# Surrogate-model predictions for possibly hypothetical materials

Calculations on SmZn2Sn2 (No. 12) with ML-r²SCAN yield a R_min at the reflectivity dip of 57.5 %.
With ML-r2SCAN+rVV10, we obtain for ScBiPdS5 (No. 7) a magnetization M of 0.000 μB per atom.